# Neural-network predictions for possibly hypothetical materials (not simulated directly)

- AlSc2Ge [#11]: ML-r²SCAN ΔE_f -0.71 eV per atom
- amorphous 44SiO2-37MgO-19ZnO (mol%): ML-r²SCAN (remark: a learned potential made the glass) static relative permittivity 7.6
- amorphous La66Si34 oxide: ML-r2SCAN+rVV10 (remark: a learned potential made the glass) Young's modulus E 78 GPa
- amorphous Si40Ag37In23 oxide: ML-r2SCAN+rVV10 (remark: a learned potential made the glass) dens. 5.13 g/cc
- Cu3AgCl4(101) surface [#121]: ML-r²SCAN E_vac − E_VBM 5.23 eV
- fcc ruthenium metal, Hf in dilute solid solution: ML-r²SCAN heat of solution with respect to the pure elemental solute -0.99 eV
- MgRb2H3F(121) surface [#71], from the bulk band edges: ML-HSE06 E_vac − E_VBM 4.56 eV
- Sn2TiS6 [C2/m]: ML-r2SCAN+rVV10 hole effective mass 0.76 m_0
- ZnAu2Ge2 [#139]: ML-r²SCAN ω_p 6.85 eV
- BiB2Se6 [P-1]: ML-r2SCAN+rVV10 B_0 21.1 GPa
- VIr3 on top of CdSe(10-10): ML-r2SCAN with HSE06 band edges (remark: this method failed a lab check) n-type Schottky barrier -0.10 eV
- ordered Cu8Si0.6Ge0.4Se2.4S3.6 [#4]: ML-r²SCAN ε_inf 10.9
- Rh20Ru3Zn2Tl5 [#162]: ML-r²SCAN elastic shear modulus 67 GPa
- HfLu3Cs3O8 [#4]: ML-r²SCAN estimated electronic band gap 3.55 eV
- In0.0625Al0.875Ga0.0625Sb/CdTe heterojunction, pseudomorphic on GaSb(001): ML-HSE06 with spin–orbit coupling (remark: this method failed a lab check) E_v(In0.0625Al0.875Ga0.0625Sb) - E_v(CdTe) 0.25 eV
- ordered Rb1.5K0.5AuSb [#6]: ML-r2SCAN+rVV10 m_e* 0.38 m_0
- hexagonal NbAu2(11-20) on tetragonal Ba3SiO5(001): ML-r2SCAN+rVV10 with HSE06 band edges (remark: this method failed a lab check) n-type Schottky barrier 2.98 eV
- Ge4Se [#71]: ML-r2SCAN+rVV10 ΔE_f -0.01 eV per atom
- Ba2CP2O6F2·5H2O [#2]: ML-r2SCAN+rVV10 m_e* 1.26 m_0
- InMg3Sb2As(130) surface [#20]: ML-r2SCAN+rVV10 E_vac − E_VBM 4.68 eV
- MgP2 [#14]: ML-r²SCAN (remark: without LO-TO splitting) top zone-centre optical mode 463 1/cm
- Cr3BeO6 [#65], Cr_Be–Be_Cr double antisite, charge: 0: ML-r²SCAN energy required to interchange two atoms on nearby lattice sites 1.11 eV
- tetragonal In(001)/tetragonal TiGa3(112) interface: ML-r2SCAN+rVV10 (remark: this method failed a lab check) ideal work of separation 1.55 J/m²
- PtSiSb [#61], Ge substitutional on Sb (Ge_{Sb}): ML-HSE06 (remark: further charges may be stable) (0/-) acceptor level above the valence band 0.00 eV